Estimates, from a fitted model

For each compound: ML-estimated bandgap [eV]; ML-estimated static dielectric constant
Sn0.77Sr0.23S, 1.35, 37.3
sodium cobalt selenide Na2CoSe2, 1.65, 9.4
IPSe4Zn3, 2.50, 10.2
Ba2CoW0.6Mo0.4O6, 2.12, 21.4
IO4Y, 3.85, 11.9
Mg2Ge0.28Si0.72 [Fm-3m], 0.75, 21.0
KBiN2O5, 2.88, 8.7
O19P2Sr5Te2V2, 3.29, 9.8
FeO6Se2Tl, 2.49, 13.2
titanium nickel sulfide TiNi2S4 [C2/m], 0.33, 20.9
Ca3Bi1.9P0.1TeO9, 2.98, 22.9
GaAs0.8Sb0.2, 0.96, 13.9
nickel indium selenide NiIn2Se4, 0.97, 13.4
Bi0.94Sb0.06Cl3, 3.24, 16.7
Ga2.7Al0.3GeAg3Se8, 1.90, 10.2
Cr1.9Co0.1VSe4, 0.82, 17.3
CsSn0.53Ge0.47Br3, 1.96, 20.0
Fe8Mg2O18ReZn2, 1.57, 16.0
LiAl(PSe3)2, 2.55, 10.6
Rb2BaSe1.9Te0.1O6, 4.54, 8.3
Na0.9Zn0.1Ge1.9Ga0.1N3, 3.28, 9.6
thallium tin telluride Tl2SnTe3, 0.34, 35.6
V0.92Ge0.08Cl2, 2.66, 5.2
SrGeSe3, 2.04, 11.4